Within ML-r2SCAN meta-GGA, Ag3Au(SO4)Te [#198] (at 300 K) is found to have an isotopically pure lattice thermal conductivity of 0.48 W/(m K).
Within ML-r2SCAN+rVV10, Pm-3m LaZn(111) on P4/mmm CoPt(101) (remark: this method failed a lab check) is found to have a work of separation of 3.27 J/m².
Within ML-r2SCAN+rVV10, Hf0.13Sn0.06Te0.81 glass (remark: a learned potential made the glass) is found to have a Young's modulus of 23.2 GPa.
CePaS4 [#141] was studied in ML-r2SCAN+rVV10 (remark: without LO-TO splitting), where its highest zone-center phonon frequency equals 327 cm-1.
Within ML-r2SCAN meta-GGA, Ga6Fe3Pt11 [I4/mmm] is found to have a shear modulus of 65 GPa.
SrI2O4 in bilayer form was studied in ML-r2SCAN+rVV10 (remark: this method failed a lab check), where its work of separation equals 0.457 J/m².
Within ML-HSE06 hybrid DFT, BaAg4In2 [I4/mmm] is found to have an estimated band gap of 0.00 eV.
Within ML-r2SCAN with HSE06 band edges, a Mg antisite on the Pt site (Mg(Pt)) in Mg2PtHfO6 [#14] (in the growth that favours it most) (remark: further charges may be stable) is found to have a formation energy with Fermi level in mid gap of 0.35 eV.
Within ML-r2SCAN+rVV10 with HSE06 band edges, Sb(0001) on Bi2O3(−101) (bismite structure) is found to have an electron barrier of 1.89 eV.
Within ML-r2SCAN, quasi-harmonic to first order, SrCaO2 [#166] is found to have a mean linear thermal expansion at 300 K by r2SCAN of 12.6 10⁻⁶/K.
Within ML-r2SCAN+rVV10, cubic ScNi2(110) on hexagonal AlN(10-10) (remark: this method failed a lab check) is found to have a work of separation of 2.86 J/m².
Within ML-evGW0, Na3Lu2CrPO10 [#11] is found to have an estimated band gap of 4.27 eV.